Estimates from a network trained on simulations for possibly hypothetical materials

ML-r2SCAN+rVV10 with HSE06 band edges run on aluminium antimonide (#186), substitutional beryllium on the aluminum site, Δμ at the growth limit of lowest defect ΔH_f (remark: further charges may be stable) finished: defect formation energy at mid-gap = -0.1 eV
ML-r2SCAN meta-GGA run on Mo3N4 (P-31m), (0001) surface finished: work function φ = 6.8 eV